Formula  Symmetry  Method  Highest longitudinal-optic (LO) polar mode frequency [cm-1]
Mg2GaHg2BS7  P21/c, #14  ML-r2SCAN and r2SCAN+rVV10  748
FrSeCN  Cm, #8  ML-r2SCAN+rVV10 and r2SCAN  2183
HgZn2Se3  Cc, #9  ML-r2SCAN  233
Ga2SbS4  I4/m, #87  ML-r2SCAN+rVV10 and PBEsol+U  375
NbCo3O8  Cm, #8  ML-r2SCAN+U and HSE06  899
NiRh2SnO6  P1, #1  ML-r2SCAN  679
Sr4Mg3Mn4SnF24  P3, #143  ML-r2SCAN+U and HSE06  531
Ni5O3F8  Cmcm  ML-r2SCAN+U and HSE06  839